CaPt2Ge (Pnma) by ML-r2SCAN => product of electrical resistivity ρ and carrier mean free path λ 19.1 ×10⁻¹⁶ Ω m²
Nd3HoPd2 (P63/m) by ML-r2SCAN => product of electrical resistivity ρ and carrier mean free path λ 26.0 ×10⁻¹⁶ Ω m²
Rh4AlSi3 (Pm) by ML-r2SCAN => product of electrical resistivity ρ and carrier mean free path λ 19.8 ×10⁻¹⁶ Ω m²
Cr₂NaO₄ (Fd3̄m, No. 227) by ML-r2SCAN+rVV10 => product of electrical resistivity ρ and carrier mean free path λ 55.6 ×10⁻¹⁶ Ω m²
AuHf₂Pd₆ (Fmmm, No. 69) by ML-r2SCAN => product of electrical resistivity ρ and carrier mean free path λ 14.6 ×10⁻¹⁶ Ω m²
Mg₅Ni₂Y₄ (P2/m, No. 10) by ML-r2SCAN => product of electrical resistivity ρ and carrier mean free path λ 18.4 ×10⁻¹⁶ Ω m²
Ag₂Mg₂Ni (Ibam, No. 72) by ML-r2SCAN => product of electrical resistivity ρ and carrier mean free path λ 12.2 ×10⁻¹⁶ Ω m²
AsAu₂BaSb (P2₁/m, No. 11) by ML-r2SCAN+rVV10 => product of electrical resistivity ρ and carrier mean free path λ 23.3 ×10⁻¹⁶ Ω m²
NiIn11S16 (C2/m) by ML-r2SCAN => product of electrical resistivity ρ and carrier mean free path λ 225 ×10⁻¹⁶ Ω m²
Rh₇Zn (Fm3̄m, No. 225) by ML-r2SCAN => product of electrical resistivity ρ and carrier mean free path λ 5.39 ×10⁻¹⁶ Ω m²
Ti2Pt8Si (Immm) by ML-r2SCAN => product of electrical resistivity ρ and carrier mean free path λ 36.5 ×10⁻¹⁶ Ω m²
AlCa₃N (Pm3̄m, No. 221) by ML-r2SCAN => product of electrical resistivity ρ and carrier mean free path λ 20.0 ×10⁻¹⁶ Ω m²
Ca₂Ga₇Pd₄Y (I4/mmm, No. 139) by ML-r2SCAN => product of electrical resistivity ρ and carrier mean free path λ 16.1 ×10⁻¹⁶ Ω m²
BaGdP₂Pd₂ (P1, No. 1) by ML-r2SCAN => product of electrical resistivity ρ and carrier mean free path λ 42.9 ×10⁻¹⁶ Ω m²
CoV₂Zn₄ (I4/mmm, No. 139) by ML-r2SCAN => product of electrical resistivity ρ and carrier mean free path λ 25.1 ×10⁻¹⁶ Ω m²
Al₉Au₁₄Hf₆Mg₃Zn₂ (P6₃/mmc, No. 194) by ML-r2SCAN => product of electrical resistivity ρ and carrier mean free path λ 26.4 ×10⁻¹⁶ Ω m²